compound & functional & valence band discontinuity ΔE$_{v}$ (positive if higher in the film) [eV] \\
\hline
F-43m GaSb(110) on Fm-3m GeTe(100) & ML-r²SCAN+rVV10 with HSE06 band edges & -0.12 \\
Fm-3m LiF(100) on Pnma Sb2Se3(100) & ML-r²SCAN+rVV10 with HSE06 band edges & -4.09 \\